Calculated results with some random noise added

| Compound | Symmetry | Case | Functional | Remark | Result |
|---|---|---|---|---|---|
| corundum (Al₂O₃) | - | Mg–C complex (Mg_Al–C_O) | approximate HSE06 | the host may rearrange around C_O–Mg_Al(+3) | ε(2+/3+) − Ev 2.41 eV |
| AlN | - | Li–C complex (Li_Al–C_N) | approximate HSE06 | C_N–Li_Al(+2) has rearranged away from the named sites; C_N–Li_Al can rearrange into a lower defect | complex binding energy (> 0 is attractive) for C_N⁺ + Li_Al⁺ → (C_N–Li_Al)²⁺ 4.33 eV |
| GaN | - | P–C complex (P_N–C_N) | approximate HSE06 | - | ε(-/0) − Ev 1.78 eV |
| monoclinic HfO₂ | P2₁/c | N–Ti complex (Nᵢ–Ti_Hf) | approximate HSE06 | Ti_Hf–N_i(+5) may not be converged; Ti_Hf–N_i can rearrange into a lower defect | ε(3+/5+) − Ev 0.78 eV |
| rutile O₂Sn | - | vacancy–F complex (Va_Sn–F_O) | approximate HSE06 | the host may rearrange around F_O–v_Sn(0); F_O–v_Sn can rearrange into a lower defect; the host may rearrange around v_Sn(-1); v_Sn can rearrange into a lower defect | complex binding energy (> 0 is attractive) for F_O⁺ + Va_Sn⁻ → (F_O–Va_Sn)⁰ 1.7 eV |
| baddeleyite (O₂Zr) | - | F–Si complex (Fᵢ–Si_Zr) | approximate HSE06 | Si_Zr–F_i(+1) can rearrange into a lower defect; Si_Zr–F_i can rearrange into a lower defect; the host may rearrange around Si_Zr–F_i(+1); the host may rearrange around Si_Zr–F_i(+2) | ε(+/2+) − Ev 0.28 eV |
| MgO | - | vacancy–Sc complex (Va_O–Sc_Mg) | approximate HSE06 | - | complex binding energy (> 0 is attractive) for Sc_Mg⁺ + Va_O⁰ → (Sc_Mg–Va_O)⁺ 0.08 eV |
| 4H-CSi | - | O–Ga complex (Oᵢ–Ga_Si) | approximate HSE06 | - | complex binding energy (> 0 is attractive) for Ga_Si⁰ + Oᵢ⁺ → (Ga_Si–Oᵢ)⁺ 1.21 eV |
| HfZrO4 | Pc | Sr on Hf's site next to a vacancy of O, an ordered alloy | approximate HSE06 | - | complex binding energy (> 0 is attractive) for neutral pair from neutral constituents 7.05 eV |
| beta-Ga₂O₃ | - | N–Li complex (N_O–Li_Ga) | approximate HSE06 | - | ε(2+/3+) − Ev 1.15 eV |
| h-BN | P63/mmc | Be on B's site next to a vacancy of B | approximate HSE06 | Be_B–v_B can rearrange into a lower defect; v_B can rearrange into a lower defect | complex binding energy (> 0 is attractive) for Be_B⁻ + Va_B⁻ → (Be_B–Va_B)²⁻ -0.62 eV |
| C | Fd-3m | H–Sn complex (Hᵢ–Sn_C) | approximate HSE06 | - | ε(-/0) − Ev 3.88 eV |
| Si2N2O | Cmc21 | N vacancy | approximate HSE06 | v_N(0) can rearrange into a lower defect; v_N can rearrange into a lower defect | ε(-/0) − Ev 3.48 eV |
| 2H-S₂W | - | C–C complex (C_S–C_S) | approximate HSE06 | - | Ec − ε(-/0) 1.73 eV |
| CaF2 | Fm-3m | O on F's site next to a vacancy of Ca | approximate HSE06 | O_F–v_Ca(-3) may not be converged; O_F–v_Ca can rearrange into a lower defect | ε(3-/2-) − Ev 6.2 eV |
| α-quartz O₂Si | - | S–C complex (S_O–C_Si) | approximate HSE06 | C_Si–S_O can rearrange into a lower defect | ε(0/+) − Ev 1.82 eV |